Estimated by a model fitted to DFT

A complex of Al replacing Zr and Be replacing Hf in HfZrO$_{4}$ [Pc] (ordered alloy structure) was studied in ML-predicted HSE06 hybrid DFT, where its pair binding energy (positive means attraction) for Al$_{Zr}$ (q = -1) + Be$_{Hf}$ (q = 0) ⇌ (Al$_{Zr}$–Be$_{Hf}$) (q = -1) equals 1.01 eV. A complex of F replacing N and Sn replacing Ga in GaN was studied in ML-predicted HSE06 hybrid DFT, where its pair binding energy (positive means attraction) for F$_{N}$ (q = +2) + Sn$_{Ga}$ (q = +1) ⇌ (F$_{N}$–Sn$_{Ga}$) (q = +3) equals -1.38 eV.